We used a machine-learned model to estimate what the named method would give for every value below; these are not calculations or measurements. Some random noise has been added.

The estimated r2SCAN+rVV10 data give the relaxed film-substrate work of separation for the Sb(0001)/ruthenium diboride-structured RuB2(110) stack with boron at 5.3 atoms per nm² between the layers (remark: this method has passed no lab check, and failed one on pairs that react) as about 0.89 J/m².
The estimated r²SCAN prediction for the work of adhesion (energy per area to part the interface into relaxed surfaces, leaving the impurity where the energy is lower) of Al(111)/MgB-ended aluminium diboride-structured MgB2(10-14) with 6.8 chlorine atoms per square nanometre between film and substrate (remark: not checked against measurements) is 0.1 J/m².
Here the work of separation (relaxed separated slabs minus the joined interface, per unit area, with the impurity on its preferred side) for the Cd(0001)/lithium niobate-structured LiTaO3(11-20) stack with 1 ML of manganese between the layers (remark: not checked against measurements) is given by estimated r²SCAN as about 1.4 J/m².
Checked the estimated r2SCAN+rVV10 relaxed work of separation (cost per unit area of detaching the film, with the impurity on the more favourable face) for the Sb(0001)/Sr-ended cubic perovskite-structured SrMoO3(001) junction incorporating hydrogen at a coverage of 1.43 ML (remark: this method has passed no lab check, and failed one on pairs that react) and got about 0.3 J/m².
Here the film-substrate work of separation (including relaxation, with the impurity remaining on the surface where it is more stable) for an overlayer of Pb(111) on CrB-structured NbB(010) with 4.8 atoms of hydrogen per square nanometre at the buried interface (remark: not checked against measurements) is given by estimated r²SCAN as 1.7 J/m².
Evaluating the relaxed separation energy per unit area for the Cu(111)/In2O3(0001) (corundum type) boundary decorated with 6.4e14 atoms/cm² of hydrogen (remark: this method failed a lab check: a work of adhesion's change between two substrates) with estimated r2SCAN+rVV10 gives 1.0 J/m².
Applied to an interface holding phosphorus at 0.60 monolayer coverage between Sn(100) and wolframite-structured ZnWO4(010) (remark: not checked against measurements), estimated r²SCAN gives the work of separation after relaxation as 0.1 J/m².
The work of separation after relaxation that estimated r²SCAN assigns to the Pt(001)/rock salt-structured KCl(110) junction incorporating 2.9 atoms of phosphorus per square nanometre (remark: not checked against measurements) is 0.3 J/m².
